Surrogate-model predictions

ML-predicted HSE06 predicts that a nearest-neighbor pair of Y replacing a Zn atom and Y in place of one Zn atom in InGaZnO4 (space group P2/m) (an ordered alloy) has a binding energy (positive if they attract) (Fermi level at the valence band's top) of -0.22 eV.

surrogate HSE06 predicts that one N atom in an interstitial position paired with a single Al atom replacing Si at nearest-neighbour distance in 4H-SiC (remark: shallow levels aren't counted) has a E(0/-1) − E_VBM of 1.71 eV.

estimated HSE06 predicts that a complex of an interstitial K atom and an extra F atom between lattice sites at nearest-neighbour separation in hafnon, HfSiO4 (remark: shallow levels aren't counted) has a 0/-2 charge-state transition energy above the VBM of 6.53 eV.

ML-estimated HSE06 gives a vacancy on the Al site paired with a Be atom at an interstitial site in α-Al2O3 a binding energy of the pair in charge state +2 of 1.97 eV.